{"compound": "P4/nmm HfSiS(001) on F-43m SiC(110)", "method": "ML-r2SCAN+rVV10 with HSE06 band edges", "remark": "this method failed a lab check", "n-SBH [eV]": 0.52}
{"compound": "Pnma nickel germanide (101)/R3m molybdenum disulfide (0001)", "method": "ML-r2SCAN+rVV10 with HSE06 band edges", "remark": "this method failed a lab check", "n-SBH [eV]": 0.56}
{"compound": "Cmcm YGe(001) on Pm-3m BaZrO3(100)", "method": "ML-r2SCAN+rVV10 with HSE06 band edges", "remark": "this method failed a lab check", "n-SBH [eV]": 0.69}
{"compound": "I4/mmm In(101) on P63/mmc MoTe2(0001)", "method": "ML-r2SCAN+rVV10 with HSE06 band edges", "remark": "this method failed a lab check", "n-SBH [eV]": 0.31}
{"compound": "P-3m1 silver subfluoride (01-11)/I-42d zinc silicon arsenide (101)", "method": "ML-r2SCAN+rVV10 with HSE06 band edges", "remark": "this method failed a lab check", "n-SBH [eV]": 1.25}
{"compound": "Fm-3m yttrium dodecaboride (110)/P-3m1 BaMg2P2(0001)", "method": "ML-r2SCAN+rVV10 with HSE06 band edges", "remark": "this method failed a lab check", "n-SBH [eV]": 0.27}
{"compound": "P63/mmc holmium(0001)/R-3m Ba2NF(10-14)", "method": "ML-r2SCAN+rVV10 with HSE06 band edges", "remark": "this method failed a lab check; 4f levels left out", "n-SBH [eV]": 0.06}
{"compound": "I41md niobium arsenide (101)/Fm-3m lithium chloride (100)", "method": "ML-r2SCAN+rVV10 with HSE06 band edges", "remark": "this method failed a lab check", "n-SBH [eV]": 3.53}